Estimates for ideal, clean interfaces

* I-42d CdSnAs2(100) on I-4 Cu2ZnGeTe4(100): ML-estimated r2SCAN+rVV10 work of separation 1.56 J/m²